Machine-learning estimates, not calculations

* bixbyite In2O3 (Ia-3), Re on In's site next to interstitial N: ML-predicted HSE06 (remark: shallow levels aren't counted) ε(5+/4+) − Ev 0.27 eV
* cubic BAs (F-43m), Sc on B's site next to Zn on B's site: estimated HSE06 (remark: shallow levels aren't counted) ε(+/-) − Ev 0.25 eV
* cubic diamond (carbon), Al_{C}–Cr_{C}: ML-predicted HSE06 (remark: shallow levels aren't counted) ε(0/-) − Ev 3.99 eV
* zinc blende gallium(III) arsenide, Ta_{Ga}–Gaᵢ: surrogate HSE06 (remark: shallow levels aren't counted) ε(3+/+) − Ev 0.48 eV
* h-BN (P63/mmc), Ca on B's site next to Zn on B's site: ML-HSE06 (remark: shallow levels aren't counted) ε(2+/+) − Ev 0.14 eV
* hexagonal gallium(III) nitride, Ti substituting for Ga neighboring a vanadium interstitial: surrogate HSE06 (remark: shallow levels aren't counted) ε(2+/+) − Ev 2.11 eV
* monoclinic zirconium oxide (P2₁/c), Si_{O}–W_{Zr}: ML-estimated HSE06 (remark: shallow levels aren't counted) ε(0/-) − Ev 3.68 eV
* alpha-quartz silicon dioxide, S_{O}–Feᵢ: ML-predicted HSE06 (remark: shallow levels aren't counted) ε(2+/+) − Ev 1.7 eV
* ordered Hf₀.₅Zr₀.₅O₂ (Pc), Ta_{Hf}–Ta_{Hf}, ordered alloy phase: surrogate HSE06 (remark: shallow levels aren't counted) ε(+/0) − Ev 4.57 eV
* 4H-silicon carbide, Br_{Si}–Ti_{Si}: ML-estimated HSE06 (remark: shallow levels aren't counted) ε(2+/+) − Ev 1 eV
* wurtzite ZnO (P63mc), Al on Zn's site next to Ti on Zn's site: ML-estimated HSE06 (remark: shallow levels aren't counted) ε(3+/2+) − Ev 1.89 eV
* zinc-blende GaP (F-43m), Cu on Ga's site next to N on P's site: ML-HSE06 (remark: shallow levels aren't counted) ε(0/-) − Ev 0.19 eV
* 2H-tungsten disulphide (P6₃/mmc), Se_{S}–Oᵢ: ML-HSE06 (remark: shallow levels aren't counted) ε(0/2-) − Ev 1.19 eV
* cubic calcium fluoride, B_{Ca}–Si_{Ca}: surrogate HSE06 (remark: shallow levels aren't counted) ε(4+/3+) − Ev 0.14 eV
* β-silicon nitride (P6₃/m), Cd_{Si}–Si_{N}: ML-estimated HSE06 (remark: shallow levels aren't counted) ε(-/3-) − Ev 4.53 eV
* corundum (aluminium oxide), P_{Al}–Coᵢ: surrogate HSE06 (remark: shallow levels aren't counted) ε(5+/4+) − Ev 0.27 eV